Calculated results with some random noise added

Q: What does approximate HSE06 give for C on O's site next to In on Hf's site in monoclinic HfO2?
A: The stabilization energy of the pair in C_O(+1) + In_Hf(-1) → C_O–In_Hf(0) is 0.66 eV.

Task: estimate the approximate HSE06 result for Pt replacing a Si atom next to Se replacing a Si atom in silicon.
Answer: complex binding energy, Pt_Si(0) + Se_Si(+1) → Pt_Si–Se_Si(+1) 0.91 eV

Q: What does approximate HSE06 give for a vacancy on the O sublattice as a nearest neighbour of substitutional Ge on the Al site in α-Al2O3 (remark: Ge_Al–v_O can rearrange into a lower defect)?
A: The energy released by the reaction Ge_Al(+1) + v_O(0) → Ge_Al–v_O(+1) is 2.02 eV.

Q: What does approximate HSE06 give for substitutional nitrogen on the carbon sublattice paired with a vacant carbon site in 3C-SiC (F-43m)?
A: The binding energy with pair and constituents neutral is 0.62 eV.